These calculated values have been blurred a little, so none is exact

At the approximate HSE06 level, a copper interstitial beside silicon at a hafnium site in monoclinic HfO2 [P21/c] shows a binding energy (positive if they attract) (Si_Hf(0) + Cu_i(+2) → Si_Hf–Cu_i(+2)) of 1.12 eV. According to approximate HSE06, the 1NN complex of the Al monovacancy with substitutional Y on the Al site in sapphire (Al2O3) (remark: Y_Al–v_Al(+1) can rearrange into a lower defect; the host may rearrange around Y_Al–v_Al(+1); Y_Al–v_Al can rearrange into a lower defect) has a transition level above valence band (+1/0) of 1.22 eV.